- triclinic HoNb2Tl5S13 (P-1, triclinic): ML-r²SCAN+rVV10 hole mass 1.9 m_e
- NiP2O6 (C2/c): ML-r²SCAN+U hole mass 7 m_e
- orthorhombic RaSc2O4 (Pnma, orthorhombic): ML-r²SCAN hole mass 2.7 m_e
- monoclinic CSbCl4 (P21, monoclinic): ML-r²SCAN+rVV10 hole mass 4 m_e
- KAuSe2 (P4/mbm): ML-r²SCAN+rVV10 hole mass 1.1 m_e
- monoclinic Mg3Mn2Be4H18 (P21, monoclinic): ML-r²SCAN hole mass 11 m_e
- PtS2O6F2 (P-3): ML-r²SCAN+rVV10 hole mass 5 m_e
- monoclinic Te17H30C17N4O2 (P21, monoclinic): ML-r²SCAN+rVV10 hole mass 1.5 m_e
- triclinic C16H12BrNO5S (P-1, triclinic): ML-r²SCAN+rVV10 hole mass 9 m_e
- tetragonal Fe(VO)2(PO4)2·4H2O (I4/m, tetragonal): ML-r²SCAN+U hole mass 14 m_e
- monoclinic C16H16ClNO3 (P21, monoclinic): ML-r²SCAN+rVV10 hole mass 11 m_e
- orthorhombic rhenium hexafluoride: ML-r²SCAN+rVV10 hole mass 25 m_e
- triclinic C15H17Se3O (P-1, triclinic): ML-r²SCAN+rVV10 hole mass 5 m_e
- murdochite-type Cu6PbO8: ML-r²SCAN hole mass 1.7 m_e
- orthorhombic Sm2BiS5 (Pnma, orthorhombic): ML-r²SCAN hole mass 1.5 m_e
- Al2TeS5 (P1): ML-r²SCAN+rVV10 hole mass 2.2 m_e
- BiZrSbO6 (P312): ML-r²SCAN+rVV10, without spin-orbit coupling, averaged at 300 K, over all directions ⟨m_h*⟩ 0.7 m_e
- Cs3Sr2H7 (P42nm): ML-r²SCAN hole mass 1.4 m_e
- monoclinic SrAcCoRuO6 (Pc, monoclinic): ML-r²SCAN+U hole mass 5 m_e
- BiSnSe2Br (Pnma): ML-r²SCAN+rVV10 hole mass 1.0 m_e
- cubic Sr4Np2Cr3WO18 (Fm-3m, cubic): ML-r²SCAN+U hole mass 5 m_e
- tetragonal Hf7TiC16O40 (I-4m2, tetragonal): ML-r²SCAN hole mass 14 m_e
- monoclinic Ba2TaNi4BiO14 (P21, monoclinic): ML-r²SCAN+U hole mass 9 m_e
- orthorhombic Li2BeCl4 (Fddd, orthorhombic): ML-r²SCAN hole mass 2.6 m_e